Estimates from a network trained on simulations for possibly hypothetical materials (not first-principles results)

We ran ML-r²SCAN+rVV10 with HSE06 band edges on Pm-3m NiAl(111) on P21/c Ba2Bi2O5(100) (remark: this method failed a lab check) and found that its φBn is 0.55 eV.

When the Ba0.5Pb0.5TiO3/K0.5Ag0.5TaO3 heterojunction, coherently strained to (001)-oriented BiSc0.75In0.25O3 is calculated with an ML model of a dielectric-dependent hybrid + spin-orbit coupling (remark: this method failed a lab check), the ΔEc (second layer relative to the first layer) is 0.34 eV.

We ran ML-r²SCAN+rVV10 with HSE06 band edges on cubic RbBr(110) deposited on tetragonal AlGaAs2(100) [zincblende (110)] and found that its ΔEv (film relative to the substrate) is -3.04 eV.

We ran ML-r2SCAN meta-GGA on ZnAl2SiN4 in I-4 (at 300 K) and found that its lattice thermal conductivity κ_pure of isotopically pure material is 73 W m-1 K-1.